Estimates from a network trained on simulations for materials that may not exist (not simulated directly).

ML-DD-RSH-CAM with spin-orbit coupling gives Ba2(BO3)I in P-3m1, No. 164 a predicted electronic band gap of 6.36 eV.
ML-HSE06 hybrid DFT gives CsBiSiO4 in P21/m, No. 11 a predicted electronic band gap of 4.75 eV.
ML-HSE06 hybrid DFT predicts that Sc5Ac5Th5H4O20F6 in Cm, No. 8 has a predicted electronic band gap of 4.82 eV.
ML-HSE06 hybrid DFT predicts that InTi4Se8 in R-3m has a predicted electronic band gap of 0.00 eV.
ML-HSE06 with spin-orbit coupling predicts that Sr5O6 in R3c, No. 161 has a predicted electronic band gap of 4.67 eV.
ML-HSE06 hybrid DFT predicts that Mg2CuO2Br2 in I4/mmm, No. 139 has a predicted electronic band gap of 2.76 eV.
ML-HSE06 hybrid DFT predicts that CoSb2 in Pa-3, No. 205 has a predicted electronic band gap of 0.00 eV.
ML-PBE0 predicts that Sr4CaMgSi8B4O28 in Cm, No. 8 has a predicted electronic band gap of 7.47 eV.
ML-GW (G0W0 from r2SCAN) predicts that YbTaO4 in P2/c has a predicted electronic band gap of 4.05 eV.
ML-PBE0 gives Ba24Ca7ZnO32 in R3m, No. 160 a predicted electronic band gap of 4.40 eV.
ML-HSE06 hybrid DFT predicts that K2CrSe3 in C2/c, No. 15 has a predicted electronic band gap of 0.23 eV.
ML-HSE06 hybrid DFT gives C10H10Br4Cl2Nb2O2U in P-1, No. 2 a predicted electronic band gap of 2.54 eV.
ML-HSE06 hybrid DFT predicts that SrNdPRuO6 in P21 (remark: 4f levels left out) has a predicted electronic band gap of 2.51 eV.
ML-HSE06 hybrid DFT predicts that Fr2Sn3I8 in C2/m, No. 12 has a predicted electronic band gap of 2.85 eV.
ML-HSE06 hybrid DFT predicts that Sr3AcIr2O9 in C2/c, No. 15 has a predicted electronic band gap of 0.76 eV.
ML-HSE06 hybrid DFT predicts that C5H16ClN2O4PPd in P-1, No. 2 has a predicted electronic band gap of 4.34 eV.
ML-HSE06 hybrid DFT gives Tl2Pb3O4 in P1, No. 1 a predicted electronic band gap of 1.85 eV.
ML-HSE06 hybrid DFT predicts that Sb4Se5S in P-1, No. 2 has a predicted electronic band gap of 1.44 eV.
ML-HSE06 hybrid DFT gives Rb3CeY2S6 in C2/m, No. 12 a predicted electronic band gap of 2.88 eV.
ML-DD-RSH-CAM with spin-orbit coupling gives Ag2MgIn2S5 in C2221, No. 20 a predicted electronic band gap of 2.56 eV.
ML-HSE06 hybrid DFT gives Na8Li4Hf3O12 in I4122 a predicted electronic band gap of 5.22 eV.
ML-HSE06 hybrid DFT predicts that Ba6Na10Co4Mo3O23 in P3 has a predicted electronic band gap of 1.95 eV.
ML-HSE06 hybrid DFT predicts that Rb3KTl2Br6 in C2/m, No. 12 has a predicted electronic band gap of 4.53 eV.
ML-HSEsol gives BaMg3Cd8Se12 in P1, No. 1 a predicted electronic band gap of 2.03 eV.